## InAs/In₀.₄₃₇₅Al₀.₅₆₂₅P₀.₆₂₅Sb₀.₃₇₅ interface, pseudomorphic on In₀.₇₅Al₀.₂₅As(001)
ML-HSE06 + SOC results
remark: this method failed a lab check
valence-band edge of the first layer above that of the second layer: 0.1 eV